Machine-learning estimates, not calculations

estimated r²SCAN+rVV10 run on TaSi₂(0001) deposited on Bi₂Se₃(0001) (remark: this method failed a lab check: work of separation) finished: interface separation energy = 0.87 J m-2
estimated r²SCAN+rVV10 run on Fd-3m Pd13Te3(111) on Fm-3m PbSe(111) (remark: this method failed a lab check: work of separation) finished: interface separation energy = 1.67 J m-2
estimated r²SCAN+rVV10 run on YB₁₂(100) deposited on Ta₂C(0001) finished: interface separation energy = 5.26 J m-2
estimated r²SCAN+rVV10 run on tetragonal GeO₂(100) deposited on LaSF(001) finished: interface separation energy = 0.29 J m-2
estimated r²SCAN+rVV10 run on Mo₂N(101) deposited on SrMg₂As₂(101̄1) (remark: this method failed a lab check: work of separation) finished: interface separation energy = 1.95 J m-2
estimated r²SCAN+rVV10 run on Cu(100) deposited on Pd₄S(001) finished: interface separation energy = 3.66 J m-2
estimated r²SCAN+rVV10 run on NiSi(011) deposited on ZrGeO₄(112) (remark: this method failed a lab check: work of separation) finished: interface separation energy = 1.9 J m-2
estimated r²SCAN+rVV10 run on CuAu(101) on Al-terminated aluminium diboride-type AlB₂(0001) (remark: this method has passed no lab check, and failed one on pairs that react) finished: work of interfacial separation per unit area = 2.88 J m-2
estimated r²SCAN+rVV10 run on Nb₂C(100) deposited on HfB₁₂(110) finished: interface separation energy = 4.73 J m-2
estimated r²SCAN+rVV10 run on Cr(100) deposited on monoclinic MoO₂(100) finished: interface separation energy = 2.46 J m-2
estimated r²SCAN+rVV10 run on YNi₂(111) deposited on ScNiBi(110) (remark: this method failed a lab check: work of separation) finished: interface separation energy = 2.57 J m-2
estimated r²SCAN+rVV10 run on CuInS₂(110) deposited on monoclinic BiVO₄(111̄) finished: interface separation energy = 0.55 J m-2
estimated r²SCAN+rVV10 run on YP(100) deposited on SrAgP(101̄0) (remark: this method failed a lab check: work of separation) finished: interface separation energy = 0.67 J m-2
estimated r²SCAN+rVV10 run on BP(111)A deposited on hexagonal MoS₂(0001) finished: interface separation energy = 1.06 J m-2
estimated r²SCAN+rVV10 run on Zn(0001) deposited on BaTe(100) (remark: this method failed a lab check: work of separation) finished: interface separation energy = 0.66 J m-2
estimated r²SCAN+rVV10 run on Lu(0001) deposited on Ni₃Sn₄(201̄) finished: interface separation energy = 3.11 J m-2
estimated r²SCAN+rVV10 run on Mg(0001) on scheelite-type SrMoO₄(001) (remark: this method failed a lab check: a work of adhesion's change between two substrates) finished: work of interfacial separation per unit area = 0.54 J m-2
estimated r²SCAN+rVV10 run on Pd₃S(001) deposited on BeO₂H₂(001) (remark: this method failed a lab check: work of separation) finished: interface separation energy = 0.65 J m-2
estimated r²SCAN+rVV10 run on R-3c Al2O3(01-12) on P21/m HfS3(001) finished: interface separation energy = 0.4 J m-2
estimated r²SCAN+rVV10 run on Pd₂₀Te₇(112̄0) deposited on Co₂Si(100) finished: interface separation energy = 3.16 J m-2
estimated r²SCAN+rVV10 run on Sr(001) on YF3(001) (β-YF3 structure) (remark: this method failed a lab check: a work of adhesion's change between two substrates) finished: work of interfacial separation per unit area = 0.77 J m-2
estimated r²SCAN+rVV10 run on Ta(110) deposited on TaGe₂(101̄1) finished: interface separation energy = 4.09 J m-2
estimated r²SCAN+rVV10 run on P-3m1 NiTe2(0001) on Fm-3m NaCl(110) (remark: this method failed a lab check: work of separation) finished: interface separation energy = 0.24 J m-2
estimated r²SCAN+rVV10 run on TaSe₃(101̄) deposited on Nb₄AlC₃(0001) finished: interface separation energy = 2.18 J m-2
estimated r²SCAN+rVV10 run on LaRu₂(100) deposited on Rb₂S(110) (remark: this method failed a lab check: work of separation) finished: interface separation energy = 1.11 J m-2
estimated r²SCAN+rVV10 run on Cu(111) deposited on Nb₃B₂(110) finished: interface separation energy = 3.72 J m-2
estimated r²SCAN+rVV10 run on Mo₂C(010) deposited on NdBO₃(101) (remark: this method failed a lab check: work of separation) finished: interface separation energy = 1.68 J m-2
estimated r²SCAN+rVV10 run on TiRu(100) deposited on SnTe(100) (remark: this method failed a lab check: work of separation) finished: interface separation energy = 2.95 J m-2
estimated r²SCAN+rVV10 run on V₃S(100) deposited on Cu(111) finished: interface separation energy = 2.9 J m-2
estimated r²SCAN+rVV10 run on NiSi₂(110) deposited on CuRhO₂(101̄4) (remark: this method failed a lab check: work of separation) finished: interface separation energy = 2.85 J m-2
estimated r²SCAN+rVV10 run on MgAu(111) deposited on TiB(101) finished: interface separation energy = 3.23 J m-2
estimated r²SCAN+rVV10 run on P42/mnm TiO2(100) on R-3m Bi4Te3(10-14) finished: interface separation energy = 0.5 J m-2